Machine-learning estimates, not calculations

compound; space group; system; theory; result
sphalerite (ZnS); -; complex of an extra N atom between lattice sites and one Ga atom in place of a host Zn atom at nearest-neighbour separation; ML-estimated HSE06; binding energy (positive if they attract) (Ga_Zn(+1) + N_i(-1) → Ga_Zn–N_i(0)) 0.94 eV
SiGe, ordered as zinc blende (the real alloy is random); -; Ga on Ge's site next to interstitial Li; ML-HSE06; binding energy when E_F lies at the valence band's top 0.47 eV
α-quartz SiO2; -; nearest-neighbor pair of interstitial Cu and As replacing an O atom; ML-predicted HSE06; charge-conserving binding energy for As_O(0) + Cu_i(+1) → As_O–Cu_i(+1) 1.27 eV
HfZrO4; Pc; W_Hf substitutional defect and Sc occupying one Zr site side by side, an ordered alloy; estimated HSE06; binding energy (positive if they attract) (between neutral defects) 3.01 eV
3C-SiC; -; Sr at a site normally held by C paired with Mg substituting for Si at nearest-neighbour distance; estimated HSE06; fixed-charge binding energy for Mg_Si(-1) + Sr_C(+1) → Mg_Si–Sr_C(0) 3.18 eV
rutile SnO2; -; single Fe interstitial next to Te occupying one O site; surrogate HSE06; stabilization energy of the pair in Te_O(0) + Fe_i(0) → Te_O–Fe_i(0) 0.34 eV
monoclinic HfO2; P21/c; F_O-Mn_Hf complex; surrogate HSE06; neutral-state association energy 4.18 eV
beta-Ga2O3; C2/m; Ga on the O site paired with a V_Ga vacancy; estimated HSE06; reaction energy gain for Ga_O(+3) + v_Ga(-1) → Ga_O–v_Ga(+2) 6.92 eV
orthorhombic Si2N2O; -; Be on Si's site next to O on N's site; ML-HSE06; binding energy (positive if they attract) (Be_Si(0) + O_N(+1) → Be_Si–O_N(+1)) 1.32 eV
zinc-blende InP; -; nearest-neighbour pair of the Mg-on-In substitution and one Ni atom in place of a host In atom; ML-predicted HSE06; binding energy for all-neutral constituents 0.38 eV
wurtzite GaN; P63mc; Al on Ga's site next to interstitial vanadium (V, which isn't a vacancy); estimated HSE06; Eb (isolated defects minus complex) for Al_Ga (q = 0) + vanadiumᵢ (q = +1) ⇌ (Al_Ga–vanadiumᵢ) (q = +1) 0.05 eV
silicon; -; Pd_Si-Sn_Si complex; estimated HSE06; neutral-state association energy 0.24 eV